Learned estimates of DFT results (not simulated directly):

When Co4Ir6Pd45W5 (P42/n) is calculated with ML-r²SCAN, the predicted band gap is 0.00 eV.
We ran ML-r²SCAN on the (111) surface of YCoZn (Pnma) and found that its work function is 3.34 eV.
When the LaBiO2Cl2 (201) surface (C2) is calculated with ML-r²SCAN, the surface energy is 0.48 J/m².
We ran ML-r²SCAN on the Mg15HgIn8As8N32 (101) surface (P1) and found that its surface energy is 1.36 J/m².